Estimates for ideal, clean interfaces

Y(0001)/LiNbO3(11−20); ML-predicted r²SCAN+rVV10 (remark: this method failed a lab check: a work of adhesion's change between two substrates); ideal work of separation (W_sep) 2.51 J m⁻²
CoSn2(101)/Cu(110) stack; ML-predicted r²SCAN+rVV10; separation work 2.31 J m⁻²